A fitted model's guesses for real and hypothetical materials (not first-principles results):

We ran ML-r2SCAN+D3 on non-crystalline Se<sub>0.73</sub>Ge<sub>0.15</sub>Si<sub>0.09</sub>Ga<sub>0.03</sub> (remark: a learned potential made the glass) and found that its formation energy is -0.21 eV/atom.

When non-crystalline Y<sub>0.54</sub>Si<sub>0.46</sub>O<sub>1.73</sub> is calculated with ML-r2SCAN (remark: a learned potential made the glass), the formation energy is -3.41 eV/atom.

We ran ML-r2SCAN+D3 on non-crystalline Se<sub>0.5</sub>Ir<sub>0.35</sub>Ge<sub>0.15</sub> (remark: a learned potential made the glass) and found that its formation energy is -0.87 eV/atom.

We ran ML-r2SCAN+D3 on non-crystalline Te<sub>0.78</sub>Sb<sub>0.22</sub> (remark: a learned potential made the glass) and found that its formation energy is 0.05 eV/atom.

When amorphous Si79Ta21 oxide is calculated with ML-r2SCAN (remark: a learned potential made the glass), the formation energy is -2.93 eV/atom.

We ran ML-r2SCAN on non-crystalline Si<sub>0.62</sub>Mg<sub>0.29</sub>Ti<sub>0.09</sub>O<sub>1.71</sub> (remark: a learned potential made the glass) and found that its formation energy is -2.94 eV/atom.

When non-crystalline silicon tantalum oxynitride (Si<sub>0.79</sub>Ta<sub>0.21</sub>O<sub>1.804</sub>N<sub>0.2</sub>) is calculated with ML-r2SCAN (remark: a learned potential made the glass), the formation energy is -2.68 eV/atom.

When non-crystalline Al<sub>0.54</sub>Si<sub>0.36</sub>Ta<sub>0.1</sub>O<sub>1.78</sub> is calculated with ML-r2SCAN (remark: a learned potential made the glass), the formation energy is -3.01 eV/atom.

When amorphous As69Al31 oxide is calculated with ML-r2SCAN (remark: a learned potential made the glass), the formation energy is -2.25 eV/atom.

We ran ML-r2SCAN+D3 on non-crystalline S<sub>0.51</sub>Ge<sub>0.37</sub>Sb<sub>0.12</sub> (remark: a learned potential made the glass) and found that its formation energy is -0.16 eV/atom.

We ran ML-r2SCAN on amorphous Sr73Ta22Se5 oxide (remark: a learned potential made the glass) and found that its formation energy is -3.03 eV/atom.

When amorphous Sb oxynitride with 32% N is calculated with ML-r2SCAN (remark: a learned potential made the glass), the formation energy is -1.17 eV/atom.

When amorphous Ti51Si49 oxide is calculated with ML-r2SCAN (remark: a learned potential made the glass), the formation energy is -2.95 eV/atom.

When non-crystalline As<sub>0.49</sub>Te<sub>0.35</sub>Ge<sub>0.12</sub>Si<sub>0.04</sub> is calculated with ML-r2SCAN+D3 (remark: a learned potential made the glass), the formation energy is 0.09 eV/atom.

We ran ML-r2SCAN on non-crystalline Si<sub>0.72</sub>La<sub>0.28</sub>O<sub>1.86</sub> (remark: a learned potential made the glass) and found that its formation energy is -3.14 eV/atom.

When non-crystalline Y<sub>0.45</sub>Si<sub>0.36</sub>Al<sub>0.14</sub>Mg<sub>0.05</sub>O<sub>1.66</sub> is calculated with ML-r2SCAN (remark: a learned potential made the glass), the formation energy is -3.37 eV/atom.

We ran ML-r2SCAN+D3 on non-crystalline Se<sub>0.77</sub>Ge<sub>0.17</sub>Al<sub>0.06</sub> (remark: a learned potential made the glass) and found that its formation energy is -0.17 eV/atom.

We ran ML-r2SCAN on non-crystalline Si<sub>0.69</sub>Y<sub>0.19</sub>Sr<sub>0.12</sub>O<sub>1.78</sub> (remark: a learned potential made the glass) and found that its formation energy is -3.15 eV/atom.

We ran ML-r2SCAN on non-crystalline germanium yttrium oxynitride (Ge<sub>0.53</sub>Y<sub>0.47</sub>O<sub>0.957</sub>N<sub>0.538</sub>) (remark: a learned potential made the glass) and found that its formation energy is -2.22 eV/atom.

We ran ML-r2SCAN on non-crystalline Ti<sub>0.43</sub>Sr<sub>0.33</sub>Si<sub>0.24</sub>O<sub>1.67</sub> (remark: a learned potential made the glass) and found that its formation energy is -3.17 eV/atom.

When amorphous La57Si38Ti5 oxide is calculated with ML-r2SCAN (remark: a learned potential made the glass), the formation energy is -3.45 eV/atom.

We ran ML-r2SCAN+D3 on non-crystalline Te<sub>0.43</sub>Ge<sub>0.2</sub>S<sub>0.18</sub>Si<sub>0.11</sub>Se<sub>0.08</sub> (remark: a learned potential made the glass) and found that its formation energy is -0.13 eV/atom.

We ran ML-r2SCAN on non-crystalline silicon scandium oxynitride (Si<sub>0.93</sub>Sc<sub>0.07</sub>O<sub>1.066</sub>N<sub>0.599</sub>) (remark: a learned potential made the glass) and found that its formation energy is -2.19 eV/atom.

When amorphous Se70Y15Al15 oxide is calculated with ML-r2SCAN (remark: a learned potential made the glass), the formation energy is -2.00 eV/atom.

When non-crystalline Y<sub>0.4</sub>Te<sub>0.32</sub>Ta<sub>0.28</sub>O<sub>1.94</sub> is calculated with ML-r2SCAN (remark: a learned potential made the glass), the formation energy is -2.73 eV/atom.

When amorphous Si62Al33Y5 oxynitride with 24% N is calculated with ML-r2SCAN (remark: a learned potential made the glass), the formation energy is -2.50 eV/atom.

When non-crystalline Ge<sub>0.49</sub>Y<sub>0.33</sub>Al<sub>0.18</sub>O<sub>1.75</sub> is calculated with ML-r2SCAN (remark: a learned potential made the glass), the formation energy is -2.81 eV/atom.

We ran ML-r2SCAN+D3 on non-crystalline S<sub>0.46</sub>Te<sub>0.33</sub>Bi<sub>0.21</sub> (remark: a learned potential made the glass) and found that its formation energy is -0.13 eV/atom.

When non-crystalline silicon magnesium scandium oxynitride (Si<sub>0.75</sub>Mg<sub>0.16</sub>Sc<sub>0.09</sub>O<sub>1.013</sub>N<sub>0.522</sub>) is calculated with ML-r2SCAN (remark: a learned potential made the glass), the formation energy is -2.28 eV/atom.

When non-crystalline aluminum tantalum oxynitride (Al<sub>0.88</sub>Ta<sub>0.12</sub>O<sub>1.119</sub>N<sub>0.334</sub>) is calculated with ML-r2SCAN (remark: a learned potential made the glass), the formation energy is -2.60 eV/atom.

When non-crystalline Sr<sub>0.57</sub>Si<sub>0.35</sub>La<sub>0.08</sub>O<sub>1.39</sub> is calculated with ML-r2SCAN (remark: a learned potential made the glass), the formation energy is -3.22 eV/atom.

When amorphous As10Ga15Se49S26 is calculated with ML-r2SCAN+D3 (remark: a learned potential made the glass), the formation energy is -0.19 eV/atom.